Within ML-r²SCAN, K3Cu2O5 in Cmmm is found to have a static dielectric constant of 6.40.
HfMnMgS4 in Imma, no. 74 was studied in ML-r2SCAN and PBEsol+U, where its static dielectric constant equals 21.0.
Within ML-r²SCAN, TaY2AcO7 in Cmcm, no. 63 is found to have a static dielectric constant of 27.3.
Zn5TeS4 in I-4, no. 82 was studied in ML-r2SCANh, where its static dielectric constant equals 8.7.
Within ML-r²SCAN, H10C8N3O5F5 in P21/c is found to have a static dielectric constant of 3.95.
CaSr3N2Cl2 in Cm, no. 8 was studied in ML-r²SCAN, where its static dielectric constant equals 14.3.
Within ML-r²SCAN, NiFe3Mg2Y3O12 in C2/c, no. 15 is found to have a static dielectric constant of 16.9.
Within ML-r2SCAN and r2SCAN+rVV10, ZnMgSe2 in P-4m2, no. 115 is found to have a static dielectric constant of 8.0.
Within ML-r2SCAN and r2SCAN+rVV10, NaIrS2 in R-3m is found to have a static dielectric constant of 11.6.
Within ML-r²SCAN, Ta2Sr3O8 in Cmce, no. 64 is found to have a static dielectric constant of 8.6.
dysprosium(III) oxide (Dy2O3) in P-3m1, no. 164 was studied in ML-r²SCAN, where its static dielectric constant equals 19.0.
Ac7GeB21O44 in Pm was studied in ML-r²SCAN, where its static dielectric constant equals 9.9.
In2GaP3 in I-4m2 was studied in ML-r²SCAN, where its static dielectric constant equals 12.4.
Within ML-r2SCAN and r2SCAN+rVV10, Zr2HfCs2Te3O4 in I-4, no. 82 is found to have a static dielectric constant of 11.3.
Within ML-r2SCANh, RhCo2S4 in Imma, no. 74 is found to have a static dielectric constant of 14.3.
Within ML-r2SCAN and r2SCAN+rVV10, K4Rb6Se3S2 in P2 is found to have a static dielectric constant of 7.3.